# Learned estimates of DFT results for possibly hypothetical materials

## Cd4Te3Se in P-43m
ML-r²SCAN+rVV10, quasi-harmonic to first order results
mean linear thermal expansion at 300 K by r2SCAN: 4 10⁻⁶/K

## tetragonal Y4Si2O in No. 139
ML-DFT (r2SCAN) results
mean linear thermal expansion at 300 K: 12 ppm/K

## trigonal LaCrSeO6 in No. 163
ML-r²SCAN+U results
mean linear thermal expansion at 300 K: 4 ppm/K

## rhombohedral Na7Ba8Mg9 in No. 166
ML-r²SCAN, quasi-harmonic to first order results
mean linear thermal expansion at 300 K by r2SCAN: 27 10⁻⁶/K

## V7B4C4 in Immm
ML-r²SCAN, quasi-harmonic to first order results
mean linear thermal expansion at 300 K by r2SCAN: 6 10⁻⁶/K

## cubic Fe3InC in No. 221
ML-DFT (r2SCAN) results
mean linear thermal expansion at 300 K: 12 ppm/K

## Cu2Si7NiPt3 in P63/mmc
ML-r²SCAN, quasi-harmonic to first order results
mean linear thermal expansion at 300 K by r2SCAN: 9 10⁻⁶/K

## tetragonal BaTi7O9 in No. 123
ML-DFT (r2SCAN) results
mean linear thermal expansion at 300 K: 8 ppm/K